# Machine-learning estimates for real and hypothetical materials (not calculations)

ML-r²SCAN with hybrid band edges predicts that amorphous Dy0.6Ba0.4O1.3/InGaAs2 (remark: a learned potential made the glass; this method failed a lab check; 4f levels left out) has a conduction band step from the semiconductor to the insulator of 2.23 eV.
ML-r²SCAN with hybrid band edges predicts that amorphous DyN0.14O1.29/4H-SiC (remark: a learned potential made the glass; this method failed a lab check; 4f levels left out) has a conduction band step from the semiconductor to the insulator of -0.18 eV.
ML-r²SCAN with hybrid band edges gives amorphous Si0.1Hf0.9O2/4H-SiC (remark: a learned potential made the glass; this method failed a lab check) a conduction band step from the semiconductor to the insulator of 1.08 eV.
ML-r²SCAN with hybrid band edges gives amorphous Ga0.5Si0.5O1.07N0.46/Ge (remark: a learned potential made the glass; this method failed a lab check) a conduction band step from the semiconductor to the insulator of 1.88 eV.
ML-r²SCAN with hybrid band edges gives amorphous Ho0.7Ti0.3O1.2N0.3/4H-SiC (remark: a learned potential made the glass; this method failed a lab check; 4f levels left out) a conduction band step from the semiconductor to the insulator of -0.20 eV.
ML-r²SCAN with hybrid band edges gives amorphous Ge0.6Mg0.4O1.6 on Ge (remark: a learned potential made the glass; this method failed a lab check) a conduction band step from the semiconductor to the insulator of 1.55 eV.
ML-r²SCAN with hybrid band edges gives amorphous B2Ba2O5 on 4H-SiC (remark: a learned potential made the glass; this method failed a lab check) a conduction band step from the semiconductor to the insulator of 0.59 eV.
ML-r²SCAN with hybrid band edges gives amorphous Mg0.3Zn0.7O/InP (remark: a learned potential made the glass; this method failed a lab check) a conduction band step from the semiconductor to the insulator of 0.53 eV.
ML-r²SCAN with hybrid band edges gives amorphous Si0.7Tb0.3O1.85/GaN (remark: a learned potential made the glass; this method failed a lab check; 4f levels left out) a conduction band step from the semiconductor to the insulator of 3.29 eV.
ML-r²SCAN with hybrid band edges predicts that amorphous Ge2Al2O7 on InGaAs2 (remark: a learned potential made the glass; this method failed a lab check) has a conduction band step from the semiconductor to the insulator of 2.15 eV.
ML-r²SCAN with hybrid band edges gives amorphous Zn0.6Zr0.4O0.85N0.37 on GaN (remark: a learned potential made the glass; this method failed a lab check) a conduction band step from the semiconductor to the insulator of 0.37 eV.
ML-r²SCAN with hybrid band edges gives amorphous Nb0.6Fe0.4O2.1/GaN (remark: a learned potential made the glass; this method failed a lab check) a conduction band step from the semiconductor to the insulator of 0.91 eV.
ML-r²SCAN with hybrid band edges predicts that amorphous Mg0.7Sc0.3O1.3/4H-SiC (remark: a learned potential made the glass; this method failed a lab check) has a conduction band step from the semiconductor to the insulator of 0.36 eV.
ML-r²SCAN with hybrid band edges predicts that amorphous BN0.78O0.33/Si (remark: a learned potential made the glass; this method failed a lab check) has a conduction band step from the semiconductor to the insulator of 2.88 eV.
ML-r²SCAN with hybrid band edges predicts that amorphous GeO/GaN (remark: a learned potential made the glass; this method failed a lab check) has a conduction band step from the semiconductor to the insulator of 1.29 eV.
ML-r²SCAN with hybrid band edges predicts that amorphous Ta0.8Hf0.2O2.06N0.23/GaN (remark: a learned potential made the glass; this method failed a lab check) has a conduction band step from the semiconductor to the insulator of 1.11 eV.
ML-r²SCAN with hybrid band edges predicts that amorphous Al0.8Zr0.2O1.6/Si (remark: a learned potential made the glass; this method failed a lab check) has a conduction band step from the semiconductor to the insulator of 1.60 eV.
ML-r²SCAN with hybrid band edges predicts that amorphous Sc0.9Hf0.1O1.55 on GaN (remark: a learned potential made the glass; this method failed a lab check) has a conduction band step from the semiconductor to the insulator of 1.70 eV.
ML-r²SCAN with hybrid band edges predicts that amorphous ThO2 on Ge (remark: a learned potential made the glass; this method failed a lab check) has a conduction band step from the semiconductor to the insulator of 2.84 eV.
ML-r²SCAN with hybrid band edges predicts that amorphous Ga0.8Zr0.2O1.6/ML WSe2 (remark: a learned potential made the glass; this method failed a lab check) has a conduction band step from the semiconductor to the insulator of -0.10 eV.
ML-r²SCAN with hybrid band edges gives amorphous P2Zr2O9 on SiGe (remark: a learned potential made the glass; this method failed a lab check) a conduction band step from the semiconductor to the insulator of 2.52 eV.
ML-r²SCAN with hybrid band edges predicts that amorphous La0.8Zr0.2O1.6/In2AsP (remark: a learned potential made the glass; this method failed a lab check) has a conduction band step from the semiconductor to the insulator of 2.94 eV.
ML-r²SCAN with hybrid band edges gives amorphous InPO4/ML WSe2 (remark: a learned potential made the glass; this method failed a lab check) a conduction band step from the semiconductor to the insulator of -0.20 eV.
ML-r²SCAN with hybrid band edges predicts that amorphous P0.6Hf0.4O2.3/In2AsP (remark: a learned potential made the glass; this method failed a lab check) has a conduction band step from the semiconductor to the insulator of 4.48 eV.